{"formula": "cubic LiCaAs", "sg": "F-43m", "case": "(110) surface, from the bulk band edges", "xc": "ML-r²SCAN", "ionization energy [eV]": 4.17}
{"formula": "hexagonal NbAl2GaRuRh", "sg": "P6/mmm", "xc": "ML-r²SCAN", "B_0 [GPa]": 184}
{"formula": "orthorhombic SnGe2Se2O", "sg": "Cmc21", "xc": "ML-HSE06", "estimated E_gap [eV]": 1.67}
{"formula": "Cu3O2", "sg": "Fddd", "xc": "ML-r²SCAN", "estimated E_gap [eV]": 0.17}